Ga₄Te₃SeI₄ (space group Pnnm, orthorhombic) by ML-r2SCAN and r2SCAN+rVV10 → electronic permittivity 6.18
PbHf₃NaRbO₁₂ (space group P1̄, triclinic) by ML-r2SCAN0 → electronic permittivity 3.13
Zn₂AlAsSeS (space group P4̄2m, tetragonal) by ML-r2SCAN+rVV10 → energy of formation -0.77 eV per atom
Sb(0001) on WB(110) (α-MoB structure) by ML-r2SCAN+rVV10 (remark: this method failed a lab check) → work of separation 1.07 J/m²
Sn₂Pd₇SrP₂ (space group C2/m, monoclinic), Sn and Pd on each other's sites, charge: 0 by ML-r²SCAN → energy to exchange two nearby atoms 1.53 eV
Cu₈Li₄B₁₂Te₃Se₂₁ (space group P1̄, triclinic) by ML-r²SCAN → mean linear thermal expansion at 300 K 11.2 ppm/K
low cordierite Al₄Mg₂Si₅O₁₈, point defect As_Si by ML-HSE06 (remark: further charges may be stable) → transition level above valence band (0/-1) 4.35 eV
Sn₄ZrS₈ (space group P6₃/mmc, hexagonal) by ML-r²SCAN (remark: without LO-TO splitting) → top optical phonon 336 cm⁻¹
orthorhombic PdSe₂(001)/tetragonal AlInP₂(100) [zincblende (110)] stack by ML-r2SCAN+rVV10 with HSE06 band edges → valence offset (film less substrate) 0.69 eV
In₀.₈₁₂₅Al₀.₁₈₇₅As₀.₁₈₇₅P₀.₈₁₂₅/AlSb₀.₃₇₅As₀.₆₂₅ heterostructure on a (001) AlAs₀.₇₅P₀.₂₅ substrate by ML-HSE06 + SOC (remark: this method failed a lab check) → electron barrier from the first layer into the second -0.03 eV
InTe₅ (space group P1̄, triclinic) by ML-r2SCAN0 → static permittivity 44.6
Ag (silver), dilute Pd solute by ML-r²SCAN → heat of solution from its element -0.22 eV
Nb₃RhS₆ (space group P6₃22, hexagonal) by ML-r2SCAN+rVV10 → shear modulus 78 GPa
amorphous Se₅₀As₃₈In₁₂ by ML-r²SCAN (remark: a learned potential made the glass) → static dielectric constant 15.1
Sr3Pt4Ge4 (space group Immm) by ML-r²SCAN → bulk modulus 91 GPa
amorphous SiO2/HfO2 with an oxide layer of Sc, at 3.6×10¹⁴ cations/cm² by ML-r²SCAN (remark: a learned potential made the glass; this method failed a lab check; the HfO2 is largely crystalline) → threshold shift -0.118 V